Predictions of a model fitted to DFT (not first-principles results):

non-crystalline In0.49Mg0.36Ga0.1Sn0.05O1.34
functional: ML-r2SCAN+rVV10
remark: a learned potential made the glass
mass density: 5.64 g/cm³

non-crystalline silicon aluminum boron oxynitride (Si0.67Al0.27B0.06O0.734N0.734)
functional: ML-r2SCAN+rVV10
remark: a learned potential made the glass
mass density: 2.82 g/cm³